ML estimates for known or invented materials.

Within ML-r2SCAN on a learned potential's paths, Ge vacancy (Va(Ge)) diffusion in GeMo2N4 (Cmc21) (path: the easiest) is found to have an activation energy for migration of 1.5 eV.
Ge3CrO9 (I-4m2) was studied in ML-r²SCAN, where its shear modulus of elasticity equals 33 GPa.
The (010) surface of Zn2Co5Si (Pbam) was studied in an ML model of the study of adsorption in HSE06+D4 (starting from r2SCAN's structures), where its energy of adsorption of CO from the D4-corrected HSE06 hybrid functional equals -2.1 eV.
La7BiS5 (P42/mmc) was studied in ML-r2SCAN+rVV10, where its formation energy from the elements equals -2.1 eV/atom.